Output of a DFT surrogate for materials that may not exist (not calculations)

Compound & Space group & Functional & Result \\
\hline
In2Pt2Au & P4/mbm & ML-r2SCAN & absorption of a small sphere in water (700 to 1350 nm) 5.00 μm²/μm³ \\
Eu1 N1 Ni1 Si1 & P4/nmm & ML-r2SCAN+rVV10 & net magnetic moment 0.333 μB per atom \\
Mn3 Mo1 O6 & R-3 & ML-r2SCAN+U & distance to the next valence band of its spin 0.009 eV \\
Cu2 Sn1 Te3(010) & Cc & ML-r2SCAN+rVV10 & tensile surface stress averaged over directions 0.30 N/m \\